Calculated results with some random noise added

* alpha-aluminum oxide, C-for-O substitution paired with a Cu interstitial: approximate hybrid DFT (HSE06) (remark: the host may rearrange around C_O–Cu_i(+3); a level of C_O–Cu_i may be missing) (3+/1+) thermodynamic transition level above the valence band edge 2.04 eV